Provenance: each value below was estimated by a machine-learned model emulating the named method, and none was calculated or measured. Some random noise has been added.

Using ML-predicted HSE06, we find that the pair binding energy (neutral charge states, negative if unbound) for the nearest-neighbour configuration of a single Cr atom replacing Si and an extra S atom between lattice sites in SiGe, ordered as zinc blende (the real alloy is random) is about 1.5 eV.
The short answer is that the ML-predicted HSE06 neutral-interstitial binding energy for a single Ta interstitial added to a complex of one vacancy and two In on adjoining lattice sites in silicon is 1.6 eV.
[ML-predicted HSE06] The pair stabilization energy (energy saved by combining two neutral defects into a neutral complex) for In at a site normally held by Si as a nearest neighbour of one Nb atom in an interstitial position in Si (Fd-3m) is 1.35 eV.
Based on ML-predicted HSE06, the binding energy of the added interstitial for the Pt_i defect bound to a vacancy decorated with one B on adjacent substitutional sites in germanium (remark: all defects neutral) is estimated at 4.30 eV.
System: the defect in germanium made by adding an extra Cr atom between lattice sites to the vacancy-dopant cluster ZnV (remark: all defects neutral); functional: ML-predicted HSE06; interstitial-to-cluster binding energy: 2.5 eV.
For a system consisting of Ge at a site normally held by Si and a single Zn atom replacing Si on neighbouring sites in Si (Fd-3m), the ML-predicted HSE06 binding energy (energy released when two neutral defects form a neutral pair) is 0.4 eV.
In this work, the binding energy of the added interstitial for the defect in Si (Fd-3m) made by adding Cr at an interstitial site to a complex of one vacancy and four Al on adjoining lattice sites (remark: all defects neutral) at the ML-predicted HSE06 level is 2.5 eV.
The ML-predicted HSE06 functional places the defect-pair binding energy (all species neutral, positive for attraction) for germanium containing Ni at a site normally held by Ge and substitutional F on the Ge site as nearest neighbours at about 1.2 eV.
For the trap binding energy (last interstitial only, all species neutral, positive if trapped) for interstitial Ru added to a vacancy with one B on neighbouring lattice sites in Ge (Fd-3m), the ML-predicted HSE06 value is 4.4 eV.
Within ML-predicted HSE06, the pairing energy (isolated neutral defects minus neutral pair, positive if bound) for a complex of C substituting for Ge and Mg on the Si sublattice at nearest-neighbour separation in SiGe comes to 1.3 eV.
Applied to germanium with one S atom in an interstitial position sitting right next to Ti occupying one Ge site, ML-predicted HSE06 gives the pair binding strength (energy by which the neutral pair lies below its separate neutral constituents) as 1.63 eV.
Evaluating the binding energy (separated minus paired, all defects neutral) for Ga on the Ge sublattice paired with a single Sn atom replacing Si at nearest-neighbour distance in SiGe, ordered as zinc blende (the real alloy is random) with ML-predicted HSE06 gives 0.19 eV.
In the ML-predicted HSE06 description of substitutional N on the Si site and N at an interstitial site on neighbouring sites in SiGe, ordered as zinc blende (the real alloy is random) (remark: all defects neutral), the defect-pair binding energy is about 1.7 eV.
Within the ML-predicted HSE06 approximation, the pair binding strength (energy by which the neutral pair lies below its separate neutral constituents) for one Hf atom in an interstitial position next to Pt occupying one Ge site in SiGe takes the value 1.7 eV.
[ML-predicted HSE06] The pair stabilization energy (energy saved by combining two neutral defects into a neutral complex) for the P_Ge substitutional defect with the W_Ge substitutional defect as its nearest neighbour in SiGe, ordered as zinc blende (the real alloy is random) is about 1.31 eV.
